Neural-network predictions for real and hypothetical materials (not calculations).

With ML-r2SCAN+rVV10, we obtain for Fm-3m Pb(111) on P3221 SiO2(01-11), fit 3 (remark: this method failed a lab check) a work of separation of 0.78 J m-2.

With ML-r2SCAN+rVV10, we obtain for BL FeS (remark: this method failed a lab check) a work of separation of 0.329 J m-2.

Calculations on Al5Co6Rh (space group Cmmm, #65) with ML-r²SCAN yield an elastic shear modulus of 117 GPa.

With ML-r²SCAN, we obtain for AgZn on an AlN(000-1) substrate an areal energy density of the interface of 1.70 J m-2.

With ML-HSE06 + SOC, we obtain for the InGaAs (In fraction 0.9375)/In0.8125Ga0.1875P0.6875Sb0.3125 interface on GaSb(001) (remark: this method failed a lab check) a valence band offset (In0.9375Ga0.0625As relative to In0.8125Ga0.1875P0.6875Sb0.3125) of -0.14 eV.

With ML-HSE06 on a learned potential's paths, we obtain for migration of the zinc interstitial in WZn3N4 (space group Pmn21, #31) (ion charge: 2, path: the easiest) an activation barrier for hopping of 0.27 eV.

With ML-r²SCAN, we obtain for Bi12SbTe2Rh5 (space group R3m, #160) an elastic shear modulus of 27.0 GPa.

Calculations on Bi(0001) on Sr2TiO4(001) (K2NiF4 structure) with ML-r2SCAN+rVV10 with HSE06 band edges yield a barrier height Φ_Bn of 2.09 eV.

With ML-r²SCAN, we obtain for the (110) surface of Nb2Pd3Se8 (space group Pbam) (from the bulk band edges) a VBM depth below vacuum of 5.42 eV.

With ML-r2SCAN with HSE06 band edges, we obtain for S on Ga's site in Ag2GaPS4 (space group I-4) (remark: further charges may be stable) an ε(0/−1) − E_v of 0.77 eV.

Calculations on C22H8F8 (space group P-1, #2) with ML-r2SCAN+rVV10 yield an electron effective mass of 4.4 mₑ.

Calculations on Sn3Pd5La (space group Cmcm, #63) with ML-r²SCAN yield a Drude plasma energy ħΩ_p of 3.10 eV.